hexagonal CdS(10-10) with a SnSb<sub>2</sub>Te<sub>4</sub>(0001) overlayer; ML-r²SCAN+rVV10 (remark: this method failed a lab check); work of separation W<sub>sep</sub> 0.32 J m-2
Ga<sub>4</sub>GeO<sub>8</sub>(001) with a Hf(10-11) overlayer; ML-r²SCAN+rVV10 (remark: this method failed a lab check); work of separation W<sub>sep</sub> 3.93 J m-2
B<sub>6</sub>As(01-12) with a CuScO<sub>2</sub>(11-20) overlayer; ML-r²SCAN+rVV10 (remark: this method failed a lab check); work of separation W<sub>sep</sub> 2.15 J m-2
Fm-3m SrTe(100) on P4/mmm CoPt(100); ML-r²SCAN+rVV10 (remark: this method failed a lab check); work of separation W<sub>sep</sub> 1.65 J m-2
BaSnO<sub>3</sub>(110) with a trigonal Si<sub>3</sub>N<sub>4</sub>(10-10) overlayer; ML-r²SCAN+rVV10 (remark: this method failed a lab check); work of separation W<sub>sep</sub> 3.07 J m-2
La<sub>2</sub>O<sub>2</sub>Te(103) with a Pt<sub>2</sub>Si(112) overlayer; ML-r²SCAN+rVV10 (remark: this method failed a lab check); work of separation W<sub>sep</sub> 1.31 J m-2
Ti<sub>6</sub>Ge<sub>5</sub>(010) with a Sn(101) overlayer; ML-r²SCAN+rVV10 (remark: this method failed a lab check); work of separation W<sub>sep</sub> 1.92 J m-2
AgGaTe<sub>2</sub>(101) with an OsP<sub>2</sub>(101) overlayer; ML-r²SCAN+rVV10 (remark: this method failed a lab check); work of separation W<sub>sep</sub> 1.27 J m-2
Zr<sub>3</sub>GeO<sub>8</sub>(001) with a Ru(0001) overlayer; ML-r²SCAN+rVV10 (remark: this method failed a lab check); work of separation W<sub>sep</sub> 1.78 J m-2
Bi<sub>4</sub>Ge<sub>3</sub>O<sub>12</sub>(100) with a KCuO<sub>2</sub>(010) overlayer; ML-r²SCAN+rVV10 (remark: this method failed a lab check); work of separation W<sub>sep</sub> 0.38 J m-2
Rb<sub>2</sub>SnCl<sub>6</sub>(100) with a Li<sub>2</sub>AgSb(110) overlayer; ML-r²SCAN+rVV10 (remark: this method failed a lab check); work of separation W<sub>sep</sub> 0.34 J m-2
Fm-3m Ag(111) on Pnma TiGe(110); ML-r²SCAN+rVV10 (remark: this method failed a lab check); work of separation W<sub>sep</sub> 1.88 J m-2
Co<sub>2</sub>MnGe(110) with a Pt(111) overlayer; ML-r²SCAN+rVV10 (remark: this method failed a lab check); work of separation W<sub>sep</sub> 4.56 J m-2
BAs(111)A with an AlInN<sub>2</sub>(010) [wurtzite (10-10)] overlayer, fit 2; ML-r²SCAN+rVV10 (remark: this method failed a lab check); work of separation W<sub>sep</sub> 2.75 J m-2
Zr<sub>5</sub>Ge<sub>3</sub>(0001) with a CrB(021) overlayer; ML-r²SCAN+rVV10 (remark: this method failed a lab check); work of separation W<sub>sep</sub> 4.54 J m-2
ZnO(10-10) with an OsSb<sub>2</sub>(110) overlayer; ML-r²SCAN+rVV10 (remark: this method failed a lab check); work of separation W<sub>sep</sub> 0.97 J m-2
PtTe(0001) with an YF<sub>3</sub>(101) overlayer; ML-r²SCAN+rVV10 (remark: this method failed a lab check); work of separation W<sub>sep</sub> 0.37 J m-2
Pnma LaGaO3(100) on Fm-3m Na2Te(110); ML-r²SCAN+rVV10 (remark: this method failed a lab check); work of separation W<sub>sep</sub> 0.80 J m-2
MoB<sub>2</sub>(01-12) with a BaSnO<sub>3</sub>(100) overlayer; ML-r²SCAN+rVV10 (remark: this method failed a lab check); work of separation W<sub>sep</sub> 2.63 J m-2
MgSb<sub>2</sub>O<sub>6</sub>(100) with a Co<sub>2</sub>AlSi<sub>2</sub>(11-20) overlayer; ML-r²SCAN+rVV10 (remark: this method failed a lab check); work of separation W<sub>sep</sub> 2.36 J m-2
Ba<sub>3</sub>As<sub>2</sub>O<sub>8</sub>(01-12) with a LuMg(100) overlayer; ML-r²SCAN+rVV10 (remark: this method failed a lab check); work of separation W<sub>sep</sub> 1.63 J m-2
CdF<sub>2</sub>(111) with a Ca<sub>3</sub>BiN(100) overlayer, fit 3; ML-r²SCAN+rVV10 (remark: this method failed a lab check); work of separation W<sub>sep</sub> 1.43 J m-2
orthorhombic perovskite BaTiO<sub>3</sub>(100) with a Sr<sub>2</sub>Ta<sub>2</sub>O<sub>7</sub>(010) overlayer; ML-r²SCAN+rVV10 (remark: this method failed a lab check); work of separation W<sub>sep</sub> 1.30 J m-2
BaSnO<sub>3</sub>(100) with a RuP<sub>2</sub>(101) overlayer; ML-r²SCAN+rVV10 (remark: this method failed a lab check); work of separation W<sub>sep</sub> 2.05 J m-2